# Approximate values from a learned model for possibly hypothetical materials (not first-principles results)

## amorphous Sb37As44Te19
ML-DFT-HSE06 results
remark: a learned potential made the glass
predicted bandgap without tail states: 1.26 eV

## RhAuS2 (space group R-3m)
ML-DD-RSH-CAM with spin-orbit coupling results
predicted E_g: 1.70 eV

## tin (space group Fd-3m), Fe as a dilute alloying solute
ML-DFT-r2SCAN results
enthalpy of solution from the pure element: 2.20 eV

## W6MoO12 (space group R-3)
ML-DFT-HSE06 results
predicted E_g: 1.74 eV

## Sr4TiOsO8 (space group Cmmm), (010) surface
ML-r2SCAN+rVV10 results
work function: 2.05 eV

## Au3GaAl2Se6 (space group C2)
ML-DFT-r2SCAN results
static dielectric constant ε_0: 9.2

## InScZnS3 (space group P21/m)
ML-DFT-HSE06 results
predicted E_g: 1.91 eV

## P213 CoSi(111) on Fm-3m Pd(111)
ML-r2SCAN+rVV10 results
remark: this method failed a lab check
work of separation W_sep: 4.27 J/m^2